Surrogate-model predictions for known or invented materials.

Ag2HgO2 in P43212
functional: ML-DFT (r2SCAN)
electron effective mass: 0.79 m_e